Estimates, from a fitted model

yeah Ga$_3$Rh$_2$ has an ML-estimated melting point of 1401 K
yeah Eu$_2$O$_{14}$Sr$_2$Te$_3$ has an ML-estimated melting point of 2382 K